Within ML-HSE, C$_{24}$H$_{42}$Cl$_2$N$_2$Au$_2$Si$_2$ (No. 2) is found to have a predicted band gap of 4.76 eV.

Ag$_4$P$_2$S$_7$ (No. 15) was studied in ML-HSE, where its predicted band gap equals 2.93 eV.